Neural-network predictions for known or invented materials (not calculations)

YRuIrSi2 (space group I-4m2) by ML-r²SCAN (remark: probably metallic, and in good metals electrons carry most of the heat) => minimum lattice thermal conductivity 1.12 W/(m·K)